Estimates for ideal, clean interfaces

a film of BaNb4O6(001) [P4/mmm] on NbB2(10-11) [P6/mmm] was studied in estimated r2SCAN+rVV10, where its work of separation equals 1.53 J/m².